Compound & Symmetry & Theory & Valence spin splitting coefficient α [eV Å] \\
\hline
PbZnF4 & Pnma & ML-r2SCAN + spin-orbit coupling & 0.0000 \\
KAl(GeO3)(OH)2 & Imma & ML-r2SCAN + spin-orbit coupling & 0.0000 \\
Ba3Ag6Ge3Se8S20 & P2_1, monoclinic & ML-r2SCAN + spin-orbit coupling & 0.0747 \\
Rb2GeH12C22Cl8 & P-1, triclinic & ML-r2SCAN + spin-orbit coupling & 0.0000 \\
Ba6Sr2Mg3HgCl24 & C2/m, monoclinic & ML-r2SCAN + spin-orbit coupling & 0.0000 \\
K15Sr3Ca2Hg10F45 & P-3m1, trigonal & ML-r2SCAN + spin-orbit coupling & 0.0000 \\
K2GeTi3O9 & P6_3/m, hexagonal & ML-r2SCAN + spin-orbit coupling & 0.0000 \\
NaLi2Ga2O3(BO3) & Cmc21 & ML-r2SCAN + spin-orbit coupling & 0.0620 \\
AuInHfO5 & C2/m, monoclinic & ML-r2SCAN + spin-orbit coupling & 0.0000 \\
BeSr4S5 & Immm, orthorhombic & ML-r2SCAN + spin-orbit coupling & 0.0000 \\
Cs5RbF6 & C2/m, monoclinic & ML-r2SCAN + spin-orbit coupling & 0.0000 \\
Cs2CdO2 & I4/mmm, tetragonal & ML-r2SCAN + spin-orbit coupling & 0.0000 \\
FrSeH & P2_1/m, monoclinic & ML-r2SCAN + spin-orbit coupling & 0.0000 \\
B28H26N4O4 & P-1, triclinic & ML-r2SCAN + spin-orbit coupling & 0.0000 \\
La3Y6BiS12 & R-3, rhombohedral & ML-r2SCAN + spin-orbit coupling & 0.0000 \\
Bi4TaO8I & P4/mmm & ML-r2SCAN + spin-orbit coupling & 0.0000 \\